Surrogate-model predictions for known or invented materials (not calculations)

compound  theory  remark  density [g/cm³]
non-crystalline Si19.8Sc16.2O64  ML-r2SCAN+rVV10  a learned potential made the glass  2.9